Machine-learning estimates, not calculations

Crystal; Space group; Case; Functional; Remark; Result
theta-Al2O3; -; nearest-neighbor pair of an extra, interstitial Li atom and a Ta_Al substitution; estimated HSE06; shallow levels aren't counted; transition level above valence band (+2/+1) 4.29 eV
tetragonal SrTiO3; I4/mcm; Fe_Ti-Ga_Sr pair; ML-HSE06; shallow levels aren't counted; -1/-3 ionization level above the VBM 3.27 eV
polar orthorhombic HfO2; -; Lu_Hf substitutional defect and an interstitial N atom on neighbouring sites; estimated HSE06; shallow levels aren't counted; (+2/+1) level measured from the valence band maximum 1.37 eV
4H-SiC; -; Cu in place of one Si atom next to a vacant C site; estimated HSE06; shallow levels aren't counted; location of ε(+1/0) above the valence band edge 0.45 eV
h-BN; P63/mmc; C_B substitutional defect next to Ga at a site normally held by B; ML-HSE06; shallow levels aren't counted; (-1/-2) level measured from the valence band maximum 5.55 eV
C; Fd-3m; first-neighbour pair formed by Cl occupying one C site and the Ni_i defect; ML-HSE06; shallow levels aren't counted; +3/+2 charge-state transition energy above the VBM 0.19 eV
c-Si; -; Ni at an interstitial site immediately neighbouring Ta on the Si sublattice; ML-HSE06; shallow levels aren't counted; +1/0 level, VBM-referenced 0.99 eV
bixbyite Y2O3; -; F atom at an interstitial site next to interstitial Na; ML-estimated HSE06; shallow levels aren't counted; thermodynamic charge transition level (+1/0) from the valence band 0.96 eV
2H-WS2; -; Si_W-Y_W complex; ML-HSE06; shallow levels aren't counted; transition level above valence band (-1/-2) 0.77 eV
zinc-blende SiGe; -; single Be interstitial in the first coordination shell of a single C interstitial, an ordered alloy; ML-predicted HSE06; shallow levels aren't counted; +1/0 level, VBM-referenced 0.07 eV
hafnon (HfSiO4); -; substitutional Mo on the Hf site paired with the S-on-O substitution at nearest-neighbour distance; estimated HSE06; shallow levels aren't counted; thermodynamic 0/-1 level above the valence band 4.85 eV
wurtzite GaN; -; La_Ga-V_Ga complex; ML-estimated HSE06; shallow levels aren't counted; -2/-3 ionization level above the VBM 2.31 eV
monoclinic ZrO2; P21/c; nearest-neighbor pair of interstitial H and B replacing a Zr atom; estimated HSE06; shallow levels aren't counted; 0/-2 level, VBM-referenced 4.12 eV
monoclinic Ga2O3; -; Ge in place of one Ga atom paired with W at a Ga site; ML-HSE06; shallow levels aren't counted; +4/+3 ionization level above the VBM 1.49 eV
diamond-cubic Ge; -; S_Ge-Na_i complex; ML-HSE06; shallow levels aren't counted; transition level above valence band (+1/-1) 0.72 eV
sinoite (Si2N2O); -; cobalt atom at an interstitial site paired with a copper atom at an interstitial site; ML-HSE06; shallow levels aren't counted; E(+3/+2) − E_VBM 0.41 eV
A-type La2O3; -; one Al atom in place of a host La atom and an extra Mn atom between lattice sites side by side; ML-HSE06; shallow levels aren't counted; location of ε(0/-1) above the valence band edge 4.32 eV
crystalline InGaZnO4, with Ga and Zn ordered in rows; -; barium substituting for gallium paired with a V_Zn vacancy; surrogate HSE06; shallow levels aren't counted; E(-1/-2) − E_VBM 1.87 eV
fluorite CeO2; -; W_Ce substitutional defect as a nearest neighbour of an empty O lattice site; ML-HSE06; shallow levels aren't counted; (+4/+3) level measured from the valence band maximum 2.46 eV
bixbyite In2O3; -; complex of interstitial O and Cd substituting for In at nearest-neighbour separation; ML-HSE06; shallow levels aren't counted; transition level above valence band (+1/0) 1.14 eV
cubic CaF2; -; nearest-neighbour configuration of Hf substituting for Ca and interstitial Na; surrogate HSE06; shallow levels aren't counted; 0/-1 level, VBM-referenced 9.28 eV
zinc-blende ZnS; F-43m; Li substituting for Zn immediately neighbouring Nb substituting for Zn; ML-predicted HSE06; shallow levels aren't counted; transition level above valence band (0/-1) 2.96 eV
α-BeO; -; extra N atom between lattice sites next to an interstitial H atom; ML-predicted HSE06; shallow levels aren't counted; +3/+2 charge-state transition energy above the VBM 0.35 eV
rutile TiO2; P42/mnm; single Mn atom replacing Ti directly beside Mg on the Ti sublattice; estimated HSE06; shallow levels aren't counted; ε(+2/+1) referenced to the valence band edge 0.3 eV
zinc-blende ZnSe; -; Se monovacancy in the first coordination shell of a single C interstitial; ML-HSE06; shallow levels aren't counted; transition level above valence band (+1/0) 1.39 eV
cubic BAs; F-43m; Cd on B's site next to Si on B's site; ML-HSE06; shallow levels aren't counted; +1/0 thermodynamic level (from VBM) 0.14 eV
HfZrO4; Pc; B_Hf substitutional defect with Mg occupying one Zr site as its nearest neighbour, an ordered alloy; ML-estimated HSE06; shallow levels aren't counted; ε(+1/0) above the valence band maximum 0.82 eV
alpha-quartz SiO2; P3221; complex of a vacant Si site and interstitial F; ML-estimated HSE06; shallow levels aren't counted; E(-1/-3) − E_VBM 5.03 eV
rock-salt MgO; -; nearest-neighbor pair of O substituting for Mg and a B atom occupying a Mg site; ML-estimated HSE06; shallow levels aren't counted; thermodynamic -2/-3 level above the valence band 5.84 eV
cubic Sc2O3; -; 1NN complex of an extra Cu atom between lattice sites with C at a site normally held by Sc; ML-estimated HSE06; shallow levels aren't counted; transition level above valence band (0/-2) 4.35 eV
w-AlN; -; Ba on the Al sublattice paired with a single Mg atom replacing Al at nearest-neighbour distance; ML-estimated HSE06; shallow levels aren't counted; position of the -1/-2 level above the VBM 2.34 eV
zinc-blende GaP; F-43m; nearest-neighbor pair of a missing P atom and a Mo_Ga substitution; ML-HSE06; shallow levels aren't counted; +2/+1 ionization level above the VBM 0.37 eV